Surrogate-model predictions

Formula & Functional & Remark & Work of separation [J/m^2] \\
\hline
P-3m1 TiTe2(0001) on R-3c Al6Ge5(11-20) & estimated r²SCAN+rVV10 & this method failed a lab check: work of separation & 0.72 \\
film of VNi3 (101) on Ta3N5 (001) & estimated r²SCAN+rVV10 & this method failed a lab check: work of separation & 3.64 \\
film of monoclinic MoO2 (10-1) on SnSe (010) (Cmcm) & estimated r²SCAN+rVV10 & this method failed a lab check: work of separation & 0.42 \\
film of ZrGe (010) on Ba2ZnSb2 (010) & estimated r²SCAN+rVV10 & this method failed a lab check: work of separation & 0.9 \\
film of K3Bi (0001) on RbTmO2 (0001) & estimated r²SCAN+rVV10 & - & 0.6 \\
Pb(001) on CaO(001) (rock salt structure) & estimated r²SCAN+rVV10 & this method failed a lab check: a work of adhesion's change between two substrates & 0.43 \\
Pm-3m HfIr3(110) on Pm-3m ScPt3(111) & estimated r²SCAN+rVV10 & - & 4.23 \\
Pnma Ni3B(010) on F-43m SiC(110) & estimated r²SCAN+rVV10 & this method failed a lab check: work of separation & 4.51 \\
film of ZrH2 (101) on RbLaO2 (10-14) & estimated r²SCAN+rVV10 & this method failed a lab check: work of separation & 0.6 \\
film of Ta2Te3 (20-1) on PrN (100) & estimated r²SCAN+rVV10 & this method failed a lab check: work of separation & 0.61 \\
film of MoP (10-10) on hexagonal CdS (10-10) & estimated r²SCAN+rVV10 & this method failed a lab check: work of separation & 0.87 \\
film of PaAs2 (001) on Mg3P2 (100) & estimated r²SCAN+rVV10 & this method failed a lab check: work of separation & 0.98 \\